Compound; Symmetry; System; Theory; Median heat-carrier speed [km s⁻¹]
olivine Mn2GeS4; -; at 300 K; ML-DFT-r2SCAN; 2.7
MgTlZnBiO6; C2/c; at 300 K; ML-DFT-r2SCAN; 2.3
HfMn2In2O9; I-42d, tetragonal; at 300 K; ML-r2SCAN+U; 3.0
In3Ga2Sn3Ge2P15; P-1, triclinic; at 300 K; ML-DFT-r2SCAN; 2.4
Mg3Al2Se6; R3, rhombohedral; at 300 K; ML-r2SCAN+rVV10; 2.0
La6Y4Be5S20; Pnma, orthorhombic; at 300 K; ML-r2SCAN+rVV10; 2.6
Y5Zr5NO16; C2/c, monoclinic; at 300 K; ML-r2SCAN+U; 3.4
Sr2MoO5; P-3, trigonal; at 300 K; ML-DFT-r2SCAN; 2.5
CaAl2GeO6; C2/c, monoclinic; at 300 K; ML-DFT-r2SCAN; 3.3
SiIn2O4; P4/nnc, tetragonal; at 300 K; ML-r2SCAN+rVV10; 2.6
Cs5Cd2Sb3; P42/nnm; at 300 K; ML-r2SCAN+rVV10; 1.14
Li4ScOsO6; C2; at 300 K; ML-r2SCAN+U; 3.5
C22H24O6S2; P-1; at 300 K; ML-DFT-r2SCAN; 2.3
YInO3; Cmcm, orthorhombic; at 300 K; ML-DFT-r2SCAN; 3.2
Li5Mn5V2P3O20; P-1, triclinic; at 300 K; ML-r2SCAN+U; 3.3
LiAlTeSe; I2_12_12_1, orthorhombic; at 300 K; ML-r2SCAN+rVV10; 1.9